Estimates, from a fitted model

# ML-estimated Debye temperature θ_D [K]; ML-estimated bulk modulus B [gigapascals]
LaMgPO0.96F0.04, 400 81
V3Sb1.8Ge0.2, 310 103
Ca2SrSi2 (I4/mmm, tetragonal), 330 43.8
Ge3YCr (P63/mmc, hexagonal), 290 89
LuMg2, 270 48.3
Rb2Sn3CdS8, 190 22.9
PrSiRh3, 300 151
AgRh2Se3.7Te0.3, 170 89
TiNbVP, 500 179
Yb2Si2Ir, 260 116
Ir0.9Sm0.504Sb0.336Se, 260 129
osmium(VI) oxide (OsO3), 380 188
CaPb4, 130 39.2
Ba2MnZn2Sb2O2, 220 54
ErRhFe, 250 133
Er2GaGe2, 270 84
Ca2CuZnGe2, 320 58
Ge6Pt6C, 240 171
PdCu2, 310 156
Ca2GdSn, 230 37.3
LaAsGe3, 280 79
ScPd2Ge, 260 137
Mo5P1.15Al1.85 (I4/mcm, tetragonal), 430 231
SrScAgTe3, 190 41.3